Estimated by a model fitted to DFT

Cmcm CaPtO<sub>3</sub>(110) on a Fd-3m Ca<sub>2</sub>Nb<sub>2</sub>O<sub>7</sub>(110) substrate was studied in ML-r²SCAN+rVV10, where its W<sub>sep</sub> equals 1.12 J/m2.